Learned estimates of DFT results (not first-principles results).

Crystal; Symmetry; Theory; vF,rms [×10⁵ m/s]
NiAu2ScO4; P-3m1; ML-r²SCAN+U; 2.90
SrRh2As2; P21/c; ML-r2SCAN; 3.36
Zn2Ni14SnIr2; P-6m2; ML-r2SCAN; 2.47
Sr5Fe2B6; R-3m; ML-r2SCAN; 1.93
PaVTe4; P-3m1; ML-r²SCAN+rVV10; 2.21
Nb4W3Co4; C2/m; ML-r2SCAN; 2.43
GaSnTaS5; P-3; ML-r2SCAN; 2.56
LaCoSn5; P4/mmm; ML-r2SCAN; 5.55
YAl26B3C6; R3m; ML-r2SCAN; 4.51
Nb4Zn12Mo4Ru3Rh3; Pca21; ML-r2SCAN; 2.85
La5Cu5Os6Ru9; R3; ML-r2SCAN; 2.05
La6PtAg5; Cmmm; ML-r2SCAN; 4.43
Hf4GeP4Pd3; Pnma; ML-r2SCAN; 3.55
Y2IrGeN; P6_3/mmc; ML-r²SCAN+rVV10; 5.03
Y2NiSn2; C2/m; ML-r2SCAN; 3.18
SrMnSi; P4/nmm; ML-r²SCAN+rVV10; 2.31
PdAg2; Pmmm; ML-r2SCAN; 10.4
Y2Te4Zn2B; I4/mmm; ML-r2SCAN; 5.50
Pd2NiHf; P6/mmm; ML-r2SCAN; 5.01
CuZn3; Cmmm; ML-r2SCAN; 14.3
DyNi5P; P4/mmm; ML-r2SCAN; 3.75
Zr2Zn16Ga; R3m; ML-r2SCAN; 6.52
Ba4PtCo; P2/m; ML-r²SCAN+rVV10; 2.89
CrCu2P3; Cmcm; ML-r2SCAN; 4.10